Output of a DFT surrogate for real and hypothetical materials (not calculations):

| Compound | Functional | Remark | Electron barrier [eV] |
|---|---|---|---|
| Cmcm HfSi2(021) on Cmc21 Sr2Nb2O7(010) | ML-r2SCAN+rVV10 with HSE06 band edges | this method failed a lab check | 0.06 |
| P63/mmc V2AlC(0001) on R-3m KNdTe2(0001) | ML-r2SCAN+rVV10 with HSE06 band edges | this method failed a lab check; 4f levels left out | 1.81 |
| P-421c Sn4S(100) on P-4m2 InGaSb2(100) [zincblende (110)] | ML-r2SCAN+rVV10 with HSE06 band edges | this method failed a lab check | 0.09 |
| TiAl(101) [P4/mmm] contact on Ag2BaS2(10-11) [P-3m1] | ML-r2SCAN+rVV10 with HSE06 band edges | this method failed a lab check | 0.02 |
| TiAl(110) [P4/mmm] contact on CdCl2(0001) [R-3m] | ML-r2SCAN+rVV10 with HSE06 band edges | this method failed a lab check | 0.32 |
| NiAl(111) [Pm-3m] contact on LaYO3(100) [Pnma] | ML-r2SCAN+rVV10 with HSE06 band edges | this method failed a lab check | 2.46 |
| Ta5Si3(101) [I4/mcm] contact on AlF3(0001) [R-3c] | ML-r2SCAN+rVV10 with HSE06 band edges | this method failed a lab check | 3.09 |
| WSi2(001) [I4/mmm] contact on YOF(0001) [R-3m] | ML-r2SCAN+rVV10 with HSE06 band edges | this method failed a lab check | 2.51 |
| LuRh2(100) [Fd-3m] contact on Ge2Sb2Te5(0001) [P-3m1] | ML-r2SCAN+rVV10 with HSE06 band edges | this method failed a lab check | 0.20 |
| Fm-3m ZrN(100) on R-3m RbTmS2(0001) | ML-r2SCAN+rVV10 with HSE06 band edges | this method failed a lab check; 4f levels left out | 2.69 |
| P-6m2 WN(10-10) on F-43m AlAs(100), fit 2 | ML-r2SCAN+rVV10 with HSE06 band edges | this method failed a lab check | 1.35 |
| Be(10-11) [P63/mmc] contact on ZnGa2Se4(001) [I-4], lattice match 3 | ML-r2SCAN+rVV10 with HSE06 band edges | this method failed a lab check | 1.14 |
| Ti2O(10-10) [P-3m1] contact on CuGaSe2(110) [I-42d] | ML-r2SCAN+rVV10 with HSE06 band edges | this method failed a lab check | 0.38 |
| Pb(100) [Fm-3m] contact on CdS(110) [F-43m] | ML-r2SCAN+rVV10 with HSE06 band edges | this method failed a lab check | 0.32 |
| MoN(11-20) [P63mc] contact on KPrTe2(10-11) [R-3m], lattice match 4 | ML-r2SCAN+rVV10 with HSE06 band edges | this method failed a lab check; 4f levels left out | 0.50 |
| Pm-3m Pd3Sn(111) on P-3m1 La2O2Se(0001) | ML-r2SCAN+rVV10 with HSE06 band edges | this method failed a lab check | 1.91 |